{"formula": "MgZn2N2", "sg": "Pm-3", "xc": "ML-r²SCAN", "band gap Eg neglecting spin-orbit coupling (r2SCAN) [eV]": 0.66}
{"formula": "FrTmO2", "sg": "C2", "xc": "ML-r²SCAN", "remark": "4f levels left out", "band gap Eg neglecting spin-orbit coupling (r2SCAN) [eV]": 3.12}
{"formula": "K2LiHg6Bi3S12", "sg": "I-42m", "xc": "ML-r²SCAN", "band gap Eg neglecting spin-orbit coupling (r2SCAN) [eV]": 1.62}
{"formula": "Sc3Ag4InS8", "sg": "R-3m", "xc": "ML-r²SCAN", "band gap Eg neglecting spin-orbit coupling (r2SCAN) [eV]": 0.40}
{"formula": "Sc2Ti2O5Se2", "sg": "I4/mmm", "xc": "ML-r²SCAN", "band gap Eg neglecting spin-orbit coupling (r2SCAN) [eV]": 0.53}
{"formula": "Cs2Sn2S3", "sg": "C2/c", "xc": "ML-r²SCAN", "band gap Eg neglecting spin-orbit coupling (r2SCAN) [eV]": 1.92}
{"formula": "C14H13N5OCu", "sg": "P-1", "xc": "ML-r²SCAN", "band gap Eg neglecting spin-orbit coupling (r2SCAN) [eV]": 1.62}
{"formula": "BaSrCdSe3", "sg": "Cmcm", "xc": "ML-r²SCAN", "band gap Eg neglecting spin-orbit coupling (r2SCAN) [eV]": 2.32}